- Ba5Sr10Pa3Te18 (P-1): ML-r2SCAN+rVV10 bulk modulus K 36.8 GPa
- Mg2Y on a GaN(10-10) substrate: ML-r2SCAN interfacial energy per unit area (γ_int) -0.89 J m-2
- amorphous As0.43Se0.09S0.48: ML-r2SCAN+D3 (remark: a learned potential made the glass) ΔE_form -0.04 eV/atom
- ScSi on a-ZrO2: ML-r2SCAN (remark: a learned potential made the glass; this method failed a lab check) effective work function 3.67 eV
- Ba3BRhO6 (R-3c), Ba vacancy migration, ion charge: 2, path: the easiest: ML-HSE06 on a learned potential's paths diffusion barrier 1.52 eV
- V3B2 on an AlGaAs2(001) substrate: ML-r2SCAN with HSE06 band edges (remark: this method failed a lab check) Schottky barrier to the conduction band 0.86 eV
- F-43m GaN(110) on Im-3m W(110): ML-r2SCAN+rVV10 (remark: this method failed a lab check) separation work 3.48 J m-2
- SrCa4Ge4PdPt3 (P4/nmm): ML-r2SCAN bulk resistivity at room temperature 45.8 micro-ohm cm
- U3Fe2Cd (P4/mmm), neutral U-site vacancy, U-rich growth conditions: ML-r2SCAN energy of formation 1.53 eV
- KSr2Ta3O10 (P4/mmm): ML-r2SCAN conduction-band effective mass 0.46 m0
- Zr3InGe2B3 (301) (Fdd2): ML-r2SCAN work function 4.00 eV
- P212121 BaSiO3(001) on P-4m2 HgCdTe2(001) [zincblende (100)]: ML-r2SCAN+rVV10 with HSE06 band edges VBO (BaSiO3 relative to HgCdTe2) -2.35 eV
- amorphous P0.8Hf0.2O2.4 on Ge: ML-r2SCAN with hybrid band edges (remark: a learned potential made the glass; this method failed a lab check) conduction band offset (CBO, barrier for electrons) 4.52 eV
- junction between MgSe0.125S0.875 and In0.5Ga0.5As0.1875P0.8125 (substrate: In0.75Al0.25As(001)): ML-HSE06 with spin–orbit coupling (remark: this method failed a lab check) VBO (MgS0.875Se0.125 relative to In0.5Ga0.5As0.1875P0.8125) -1.81 eV
- Tl5Mo2F11 (R3m): ML-r2SCAN electronic part of the relative permittivity (εel) 3.39
- Na2ZnGeO4 (C2221): ML-HSE06 predicted band gap 4.38 eV